Surrogate-model predictions

Crystal, Method, Remark, Result
fcc Ag(110) deposited on cubic CdSe(110), surrogate r2SCAN+rVV10, this method failed a lab check: work of separation, interface separation energy 0.9 J/m^2
R-3c InF3(01-12) on P-3m1 TiS2(0001), surrogate r2SCAN+rVV10, -, interface separation energy 0.27 J/m^2
Cd(0001) on a Ti-terminated Ti2SC(0001) substrate, surrogate r2SCAN+rVV10, "this method has passed no lab check, and failed one on pairs that react", work of interfacial separation per unit area 2.93 J/m^2
bcc Li(100) deposited on bcc K(100), surrogate r2SCAN+rVV10, -, interface separation energy 0.36 J/m^2
rock-salt MgO(100) deposited on rhombohedral NaScO2(10-14), surrogate r2SCAN+rVV10, -, interface separation energy 0.59 J/m^2
hcp Er(10-10) deposited on B2 HoMg(110), surrogate r2SCAN+rVV10, -, interface separation energy 2.04 J/m^2
orthorhombic AlGaN2(110) [wurtzite (10-10)] deposited on orthorhombic BaCu2Se2(001), surrogate r2SCAN+rVV10, -, interface separation energy 1.33 J/m^2
rhombohedral AlF3(0001) deposited on hexagonal BaNiO3(10-10), surrogate r2SCAN+rVV10, -, interface separation energy 0.43 J/m^2
fcc Pd(111) deposited on cubic InP(111)A, surrogate r2SCAN+rVV10, this method failed a lab check: work of separation, interface separation energy 2.79 J/m^2
I4/mcm V5Si3(101) on Cmcm SrSn(010), surrogate r2SCAN+rVV10, -, interface separation energy 1.92 J/m^2
cubic Mo3Ga(100) deposited on fcc Pt(100), surrogate r2SCAN+rVV10, -, interface separation energy 5.71 J/m^2
tetragonal MoO2(100) deposited on orthorhombic Ca3VN3(010), surrogate r2SCAN+rVV10, this method failed a lab check: work of separation, interface separation energy 1.48 J/m^2
bcc K(110) deposited on hexagonal PtSn(10-10), surrogate r2SCAN+rVV10, -, interface separation energy 1.2 J/m^2
hexagonal Zr(0001) deposited on orthorhombic BaSiO3(001), surrogate r2SCAN+rVV10, this method failed a lab check: work of separation, interface separation energy 1.31 J/m^2
cubic TiN(100) deposited on bcc Ra(100), surrogate r2SCAN+rVV10, -, interface separation energy 0.67 J/m^2
cubic TiIr3(100) deposited on TaN(10-11) (P-6m2), surrogate r2SCAN+rVV10, -, interface separation energy 5.44 J/m^2
orthorhombic TiGe2(010) deposited on tetragonal Ta2Si(112), surrogate r2SCAN+rVV10, -, interface separation energy 3.91 J/m^2
cubic ZrO2(111) deposited on cubic CaSe(100), surrogate r2SCAN+rVV10, -, interface separation energy 0.61 J/m^2
body-centered tetragonal In(101) deposited on kagome CoSn(10-10), surrogate r2SCAN+rVV10, -, interface separation energy 1.92 J/m^2
bcc Cr(110) deposited on tetragonal Nb3B2(111), surrogate r2SCAN+rVV10, -, interface separation energy 4.39 J/m^2
Al(001) on a LaInO3(010) substrate, surrogate r2SCAN+rVV10, this method failed a lab check: a work of adhesion's change between two substrates, work of interfacial separation per unit area 2.94 J/m^2
tetragonal Cu2ZnSiTe4(001) deposited on tetragonal FeGa3(001), surrogate r2SCAN+rVV10, -, interface separation energy 1.39 J/m^2
fluorite-type RaF2(111) deposited on tetragonal Bi2O2Se(101), surrogate r2SCAN+rVV10, -, interface separation energy 0.74 J/m^2
Ta(110) on a LaPO4(001) substrate, surrogate r2SCAN+rVV10, this method failed a lab check: a work of adhesion's change between two substrates, work of interfacial separation per unit area 1.21 J/m^2
cubic TaN(100) deposited on hexagonal WB2(10-12), surrogate r2SCAN+rVV10, -, interface separation energy 3.74 J/m^2
Ru(0001) on a C-terminated Ti3AlC(001) substrate, surrogate r2SCAN+rVV10, "this method has passed no lab check, and failed one on pairs that react", work of interfacial separation per unit area 4.51 J/m^2
monoclinic V2Se9(110) deposited on tetragonal PbClF(001), surrogate r2SCAN+rVV10, -, interface separation energy 0.21 J/m^2
cubic Rb2O(111) deposited on monoclinic As2Se3(010), surrogate r2SCAN+rVV10, -, interface separation energy 0.43 J/m^2
Ba(110) on a MgB2(10−11) substrate, surrogate r2SCAN+rVV10, "this method has passed no lab check, and failed one on pairs that react", work of interfacial separation per unit area 1.57 J/m^2
Ba(110) on LiCl(110) (rock salt structure), surrogate r2SCAN+rVV10, this method failed a lab check: a work of adhesion's change between two substrates, work of interfacial separation per unit area 0.48 J/m^2
tetragonal Mn3Ga(001) deposited on monoclinic AlGa3N4(010) [wurtzite (11-20)], surrogate r2SCAN+rVV10, this method failed a lab check: work of separation, interface separation energy 2.56 J/m^2
I4/mmm In(110) on I4/mcm Fe2B(101), surrogate r2SCAN+rVV10, -, interface separation energy 2.32 J/m^2